Estimates for ideal, clean interfaces

TaB(010) [Cmcm] deposited on Pt(111) [Fm-3m] was studied in ML-predicted r2SCAN+rVV10, where its work of separation W_sep equals 5.98 J/m2.
NaTaO3(001) with a Pt(001) overlayer was studied in ML-predicted r2SCAN+rVV10 (remark: this method failed a lab check: a work of adhesion's change between two substrates), where its work of separation W_sep equals 1.14 J/m2.
Within ML-predicted r2SCAN+rVV10, YSi2(10-10) [P6/mmm] deposited on TiS3(001) [P21/m] (remark: this method failed a lab check: work of separation) is found to have a work of separation W_sep of 0.35 J/m2.
P-6m2 WC(10-10) on P63/mmc Ti3Al(10-10) was studied in ML-predicted r2SCAN+rVV10, where its work of separation W_sep equals 5.21 J/m2.
Within ML-predicted r2SCAN+rVV10, NiSi2(110) [Fm-3m] deposited on KMgH3(110) [Pm-3m] (remark: this method failed a lab check: work of separation) is found to have a work of separation W_sep of 1.3 J/m2.
Within ML-predicted r2SCAN+rVV10, AlP(110) [F-43m] deposited on SrSnO3(001) [Pnma] is found to have a work of separation W_sep of 2.15 J/m2.
YOF(01-12) [R-3m] deposited on Er2O2Se(0001) [P-3m1] was studied in ML-predicted r2SCAN+rVV10, where its work of separation W_sep equals 1.92 J/m2.
I4/mmm Gd2BiO2(001) on P63/mmc Co(10-10) was studied in ML-predicted r2SCAN+rVV10, where its work of separation W_sep equals 2.97 J/m2.
Pt(100) [Fm-3m] deposited on TeO3(11-20) [R-3c] was studied in ML-predicted r2SCAN+rVV10 (remark: this method failed a lab check: work of separation), where its work of separation W_sep equals 2.38 J/m2.
V3S(101) [I-42m] deposited on Ti2AlN(0001) [P63/mmc] was studied in ML-predicted r2SCAN+rVV10, where its work of separation W_sep equals 3.96 J/m2.
Within ML-predicted r2SCAN+rVV10, P21/m MoTe2(001) on Pmc21 AlGaN2(010) [wurtzite (10-10)] (remark: this method failed a lab check: work of separation) is found to have a work of separation W_sep of 0.45 J/m2.
Within ML-predicted r2SCAN+rVV10, Pd2B(010) [Pnnm] deposited on BaAg2(011) [Imma] is found to have a work of separation W_sep of 2.05 J/m2.
GdScO3(110) [Pnma] deposited on MgTi2O5(110) [Cmcm] was studied in ML-predicted r2SCAN+rVV10, where its work of separation W_sep equals 1.8 J/m2.
Within ML-predicted r2SCAN+rVV10, Fd-3m YRh2(111) on Im-3m Mo(110) is found to have a work of separation W_sep of 3.78 J/m2.
AuSn(0001) [P63/mmc] deposited on MgCl2(0001) [P-3m1] was studied in ML-predicted r2SCAN+rVV10 (remark: this method failed a lab check: work of separation), where its work of separation W_sep equals 0.17 J/m2.
Within ML-predicted r2SCAN+rVV10, Ta(110) [Im-3m] deposited on TaMoN(001) [P4/nmm] is found to have a work of separation W_sep of 3.05 J/m2.
Within ML-predicted r2SCAN+rVV10, Cmc21 Sr2Nb2O7(010) on P4mm BaTiO3(210) is found to have a work of separation W_sep of 1.1 J/m2.
MnGa(001) [P4/mmm] deposited on Pt(100) [Fm-3m] was studied in ML-predicted r2SCAN+rVV10, where its work of separation W_sep equals 6.24 J/m2.
Within ML-predicted r2SCAN+rVV10, RhTe(10-10) [P63/mmc] deposited on CaI2(0001) [P-3m1] (remark: this method failed a lab check: work of separation) is found to have a work of separation W_sep of 0.22 J/m2.
Within ML-predicted r2SCAN+rVV10, C2/c Bi2Se3O10(100) on R-3c AlF3(01-12) is found to have a work of separation W_sep of 0.51 J/m2.
SrTiO3(100) [Pm-3m] deposited on Cu3NbSe4(100) [P-43m] was studied in ML-predicted r2SCAN+rVV10, where its work of separation W_sep equals 0.99 J/m2.
Within ML-predicted r2SCAN+rVV10, Os(10-11) [P63/mmc] deposited on ThN(111) [Fm-3m] is found to have a work of separation W_sep of 4.64 J/m2.
ScPt(110) [Pm-3m] deposited on K2PdCl6(110) [Fm-3m] was studied in ML-predicted r2SCAN+rVV10 (remark: this method failed a lab check: work of separation), where its work of separation W_sep equals 2 J/m2.
P-4m2 AlGaAs2(100) [zincblende (110)] on Pm-3m BaSnO3(110) was studied in ML-predicted r2SCAN+rVV10, where its work of separation W_sep equals 1.95 J/m2.
Within ML-predicted r2SCAN+rVV10, ScRh3(111) [Pm-3m] deposited on LaZn5(0001) [P6/mmm] is found to have a work of separation W_sep of 3.68 J/m2.
Fm-3m ScS(100) on C2/m BiS2(110) was studied in ML-predicted r2SCAN+rVV10 (remark: this method failed a lab check: work of separation), where its work of separation W_sep equals 1.02 J/m2.
P213 FeSi(110) on Imma BaPbO3(121) was studied in ML-predicted r2SCAN+rVV10, where its work of separation W_sep equals 3.51 J/m2.
Within ML-predicted r2SCAN+rVV10, R-3m HgIn(10-14) on Fm-3m YSe(100) is found to have a work of separation W_sep of 1.16 J/m2.
BiTi8O7(010) [Cmmm] deposited on TiAl3(112) [I4/mmm] was studied in ML-predicted r2SCAN+rVV10, where its work of separation W_sep equals 1.87 J/m2.
Within ML-predicted r2SCAN+rVV10, Im-3m Ta(110) on Fd-3m Mg2GeO4(110) (remark: this method failed a lab check: work of separation) is found to have a work of separation W_sep of 2.8 J/m2.
Within ML-predicted r2SCAN+rVV10, PrCd(100) [Pm-3m] deposited on SrTl(100) [Pm-3m] is found to have a work of separation W_sep of 1.68 J/m2.
SrSn(001) [Cmcm] deposited on GeTe(110) [Fm-3m] was studied in ML-predicted r2SCAN+rVV10 (remark: this method failed a lab check: work of separation), where its work of separation W_sep equals 0.95 J/m2.